Machine-learning estimates, not calculations

{"compound": "cubic indium phosphide", "space_group": "No. 216", "system": "indium-site yttrium adjacent to indium-site cadmium (Y_{In}–Cd_{In})", "method": "surrogate DFT-HSE06", "Eb (energy released on pairing) for (Cd_{In}–Y_{In})⁻¹ from Cd_{In}⁻¹ + Y_{In}⁰ [eV]": 0.01}
{"compound": "cubic BAs", "space_group": "F-43m", "system": "F on As's site next to interstitial N", "method": "estimated DFT-HSE06", "Eb (energy released on pairing) for n-type limit, EF = Ec [eV]": 1.64}
{"compound": "α-quartz SiO2", "space_group": "P3221", "system": "As on Si's site next to Lu on Si's site", "method": "ML-estimated DFT-HSE06", "remark": "shallow levels aren't counted", "(0/-2) CTL above the VBM [eV]": 5.3}
{"compound": "4H-SiC", "space_group": "P63mc", "system": "Al on Si's site next to interstitial N", "method": "surrogate DFT-HSE06", "Eb (energy released on pairing) for neutral pair from neutral constituents [eV]": 1.83}
{"compound": "tetragonal tin monoxide", "system": "diffusion of interstitial indium, +1 charge state", "method": "ML-estimated DFT-r2SCAN", "migration barrier [eV]": 0.74}
{"compound": "2H-tungsten diselenide", "space_group": "No. 194", "system": "tungsten-site niobium adjacent to tungsten-site sodium (Nb_{W}–Na_{W})", "method": "ML-estimated DFT-HSE06", "remark": "shallow levels aren't counted", "(0/-1) CTL above the VBM [eV]": 0.43}
{"compound": "diamond cubic silicon", "space_group": "No. 227", "system": "cobalt interstitial adjacent to platinum on a lattice site (Coᵢ–Pt_{Si})", "method": "ML-estimated DFT-HSE06", "remark": "shallow levels aren't counted", "(+1/0) CTL above the VBM [eV]": 0.48}
{"compound": "beta-gallium oxide", "space_group": "No. 12", "system": "nitrogen interstitial adjacent to gallium-site hafnium (Nᵢ–Hf_{Ga})", "method": "estimated DFT-HSE06", "Eb (energy released on pairing) for Fermi level at the host's own trapped hole's level [eV]": -1.51}
{"compound": "monoclinic hafnium oxide", "system": "hafnium-site strontium adjacent to hafnium-site molybdenum (Sr_{Hf}–Mo_{Hf})", "method": "surrogate DFT-HSE06", "Eb (energy released on pairing) for (Mo_{Hf}–Sr_{Hf})⁻² from Mo_{Hf}⁰ + Sr_{Hf}⁻² [eV]": 0.18}
{"compound": "wurtzite aluminum nitride", "system": "aluminum-site beryllium adjacent to nitrogen-site arsenic (Be_{Al}–As_{N})", "method": "ML-estimated DFT-HSE06", "remark": "shallow levels aren't counted", "(+2/+1) CTL above the VBM [eV]": 0.98}
{"compound": "θ-alumina", "space_group": "No. 12", "system": "aluminum-site zinc adjacent to aluminum-site boron (Zn_{Al}–B_{Al})", "method": "estimated DFT-HSE06", "Eb (energy released on pairing) for n-type limit, EF = Ec [eV]": 0.14}
{"compound": "wurtzite zinc oxide", "space_group": "No. 186", "system": "copper interstitial adjacent to zinc-site titanium (Cuᵢ–Ti_{Zn})", "method": "surrogate DFT-HSE06", "remark": "shallow levels aren't counted", "(+3/+2) CTL below the CBM [eV]": 0.75}
{"compound": "anatase titanium dioxide", "space_group": "No. 141", "system": "titanium self-interstitial adjacent to titanium-site rhenium (Tiᵢ–Re_{Ti})", "method": "surrogate DFT-HSE06", "remark": "shallow levels aren't counted", "(+1/0) CTL above the VBM [eV]": 3.61}
{"compound": "diamond-cubic germanium", "system": "titanium on a lattice site adjacent to chlorine on a lattice site (Ti_{Ge}–Cl_{Ge})", "method": "surrogate DFT-HSE06", "remark": "shallow levels aren't counted", "(+1/0) CTL above the VBM [eV]": 0.57}
{"compound": "A-lanthanum oxide", "system": "lanthanum-site antimony adjacent to lanthanum-site carbon (Sb_{La}–C_{La})", "method": "estimated DFT-HSE06", "Eb (energy released on pairing) for (C_{La}–Sb_{La})⁻⁷ from C_{La}⁻⁵ + Sb_{La}⁻² [eV]": 0.1}
{"compound": "rutile germanium dioxide", "space_group": "No. 136", "system": "germanium-site iron adjacent to germanium-site aluminum (Fe_{Ge}–Al_{Ge})", "method": "ML-estimated DFT-HSE06", "remark": "shallow levels aren't counted", "(+1/0) CTL above the VBM [eV]": 0.49}